A fitted model's guesses for known or invented materials (not simulated directly):

a-HfO₂ covered by Al₃Hf, interfacial oxygen 4.5 nm⁻² / ML-r2SCAN (remark: a learned potential made the glass) / unrelaxed work of separation 3.05 J/m²
Sr2AlN2Br [R-3m] / ML-r2SCAN / bulk modulus 66 GPa
a-Mg₀.₈₂Zn₀.₁₈OxNy (N/(N+O) = 0.19) / ML-r2SCAN+rVV10 (remark: a learned potential made the glass) / density 3.31 g/cm³
(201̄) Li₃SrP₂ surface [C2/m] / ML-r2SCAN / surface energy 0.55 J/m²
GdMgGaSnO6 [Pc] / ML-HSE06 / electronic permittivity 3.86
SePtNi₂ [Cm] / ML-r2SCAN / bulk modulus 84 GPa
Ni₂Si₃P [Pn3̄m] / ML-r2SCAN / formation energy -0.31 eV per atom
(010) Tl₂Sr₃S₄ surface [Ibam] / ML-r2SCAN+rVV10 / ionization energy 4.38 eV
Lu₂ZrO₅ [Cmcm], substitutional F on the O site (F_O), Δμ at the growth limit of lowest defect ΔHf / ML-r2SCAN with HSE06 band edges (remark: further charges may be stable) / formation energy with Fermi level in mid gap -1.04 eV
Mo₃GeSi₅ [Fmm2] / ML-r2SCAN / plasma frequency 2.13 eV
(022̄1) PbVOF₅ surface [R3̄m] / ML-r2SCAN / surface energy 0.21 J/m²
Hf₆VNi₃BiAs₃ [P2₁/m] / ML-r2SCAN+rVV10 / shear modulus 72 GPa
film of Pb (111) on Ta₃N₅ (110) / ML-r2SCAN+rVV10 (remark: this method failed a lab check) / work of separation 0.66 J/m²
(010) thortveitite-type In₂Si₂O₇ surface / ML-r2SCAN / ionization energy 7.07 eV
(111̄) Sr₃Zn₁₂Cd₂O₁₇ surface [P1̄], from the bulk band edges / ML-r2SCAN / ionization energy 5.23 eV
Cd₂SeTe (001) covered by TaC / ML-r2SCAN / interface energy 1.10 J/m²
Ca₃Sc₆Cu₂S₅ [P3m1] / ML-HSE06 / estimated band gap 0.00 eV
CoGe [Pnma], Co–Ge antisite pair, charge: 0 / ML-r2SCAN / energy to exchange two nearby atoms 2.98 eV
(201̄) Lu₅HfGe₄ surface [C2/m] / ML-r2SCAN / surface energy 1.29 J/m²
AlN (101̄0) covered by Nb₃In / ML-r2SCAN with HSE06 band edges (remark: this method failed a lab check) / electron barrier 2.59 eV
monolayer MoSSe (S side down) on NbS2 / ML-r2SCAN+rVV10 / unrelaxed work of separation 0.34 J/m²
Mg₁₅ZnO₁₆ [Im3̄m], substitutional N on the O site (N_O) / ML-HSE06 (remark: further charges may be stable) / transition level above valence band (0/-1) 2.13 eV
HfTiSeS₅ [C2/c] / ML-r2SCAN+rVV10 / mean lattice thermal conductivity with one isotope of each element at 300 K by the Boltzmann equation in r2SCAN 3.5 W/(m K)
Ca4CoN4 [I4/m], (001) surface, from the bulk band edges / ML-r2SCAN / ionization energy 3.23 eV
LaBi (100) (Fm3̄m)/Mg₂PN₃ (100) (Cmc2₁) interface / ML-r2SCAN+rVV10 with HSE06 band edges (remark: this method failed a lab check) / electron barrier 3.27 eV
TaWPS [Pnn2] / ML-r2SCAN+rVV10 (remark: without LO-TO splitting) / highest zone-center phonon 453 cm⁻¹
Y₄AuC₂ [Cmcm] / ML-r2SCAN, quasi-harmonic to first order / mean linear thermal expansion at 300 K by r2SCAN 9.3 10⁻⁶/K
In3Re on amorphous HfO2 / ML-r2SCAN (remark: a learned potential made the glass) / unrelaxed work of separation 0.52 J/m²
AlGaN₂ (0001) covered by Y₃Si₅ / ML-r2SCAN with HSE06 band edges (remark: this method failed a lab check) / electron barrier 1.28 eV
V(110) on LaPO4(001) (monazite structure) / ML-r2SCAN+rVV10 with HSE06 band edges / electron barrier 2.57 eV
BeGa2SiN4 [Pc], (010) surface / ML-r2SCAN+rVV10 / surface energy 2.27 J/m²
K2PtF4 [P4/mmm] / ML-HSE06 / electronic permittivity 2.16